Estimates for ideal, clean interfaces

{"compound": "BaCu₂S₂(101)/Na₂Se(111)", "method": "ML-estimated r2SCAN+rVV10", "work of separation W_sep [J/m²]": 0.35}
{"compound": "BaMoO₃(110)/CuScO₂(10-10)", "method": "ML-estimated r2SCAN+rVV10", "remark": "this method failed a lab check: work of separation", "work of separation W_sep [J/m²]": 1.22}
{"compound": "P4/mmm NbIr(101) on F-43m InP(110)", "method": "ML-estimated r2SCAN+rVV10", "remark": "this method failed a lab check: work of separation", "work of separation W_sep [J/m²]": 2.43}
{"compound": "KCl(100)/TcP₃(100)", "method": "ML-estimated r2SCAN+rVV10", "work of separation W_sep [J/m²]": 0.27}
{"compound": "Pd(001) in contact with MnP-type NiGe(210)", "method": "ML-estimated r2SCAN+rVV10", "remark": "this method has passed no lab check, and failed one on pairs that react", "work of separation W_sep [J/m²]": 3.45}
{"compound": "NbIr₃(100)/Zr₃Te(110)", "method": "ML-estimated r2SCAN+rVV10", "work of separation W_sep [J/m²]": 5.85}
{"compound": "Ni₃P(110)/Ti₆O(0001)", "method": "ML-estimated r2SCAN+rVV10", "work of separation W_sep [J/m²]": 4.38}
{"compound": "Pbcn Mo2C(010) on Fm-3m Ir(111)", "method": "ML-estimated r2SCAN+rVV10", "work of separation W_sep [J/m²]": 5.35}
{"compound": "Pm-3m FeCo(110) on P4/mmm Ba2Nb5O9(001)", "method": "ML-estimated r2SCAN+rVV10", "work of separation W_sep [J/m²]": 2.17}
{"compound": "Ni(001) in contact with Li-terminated γ-LiAlO2-type LiAlO₂(101)", "method": "ML-estimated r2SCAN+rVV10", "remark": "this method failed a lab check: a work of adhesion's change between two substrates", "work of separation W_sep [J/m²]": 0.96}
{"compound": "Fm-3m Co2MnSi(111) on F-43m AlAs(111)A", "method": "ML-estimated r2SCAN+rVV10", "remark": "this method failed a lab check: work of separation", "work of separation W_sep [J/m²]": 2.69}
{"compound": "LiGa(110)/Na(100)", "method": "ML-estimated r2SCAN+rVV10", "work of separation W_sep [J/m²]": 0.81}
{"compound": "P63/mmc CuS(0001) on I-42d CuAlS2(101)", "method": "ML-estimated r2SCAN+rVV10", "remark": "this method failed a lab check: work of separation", "work of separation W_sep [J/m²]": 0.7}
{"compound": "YGa₂(10-11)/fcc Co(111)", "method": "ML-estimated r2SCAN+rVV10", "work of separation W_sep [J/m²]": 3.17}
{"compound": "TiAl₃(112)/Ti₂GaN(0001)", "method": "ML-estimated r2SCAN+rVV10", "work of separation W_sep [J/m²]": 4.1}
{"compound": "VRh₃(100)/V₆C₅(0001)", "method": "ML-estimated r2SCAN+rVV10", "work of separation W_sep [J/m²]": 5.86}
{"compound": "YPd₃(111)/ZrSe₂(0001)", "method": "ML-estimated r2SCAN+rVV10", "remark": "this method failed a lab check: work of separation", "work of separation W_sep [J/m²]": 1.34}
{"compound": "LaPt₂(111)/CoPt(101)", "method": "ML-estimated r2SCAN+rVV10", "work of separation W_sep [J/m²]": 3.4}
{"compound": "CoSn(20-21)/Pd₇Se₂(100)", "method": "ML-estimated r2SCAN+rVV10", "work of separation W_sep [J/m²]": 2.69}
{"compound": "C2/m TaSb2(20-1) on R-3m Sr3V2O8(01-12)", "method": "ML-estimated r2SCAN+rVV10", "remark": "this method failed a lab check: work of separation", "work of separation W_sep [J/m²]": 0.59}
{"compound": "P63/mmc Er(0001) on Pnma NiSi(011)", "method": "ML-estimated r2SCAN+rVV10", "work of separation W_sep [J/m²]": 3.85}
{"compound": "LaSn₃(100)/YRh₂(100)", "method": "ML-estimated r2SCAN+rVV10", "work of separation W_sep [J/m²]": 2.81}
{"compound": "Mo₃Ge(100)/PbF₂(111)", "method": "ML-estimated r2SCAN+rVV10", "remark": "this method failed a lab check: work of separation", "work of separation W_sep [J/m²]": 1.31}
{"compound": "Cu₂GeS₃(010)/CdTe(110)", "method": "ML-estimated r2SCAN+rVV10", "work of separation W_sep [J/m²]": 0.36}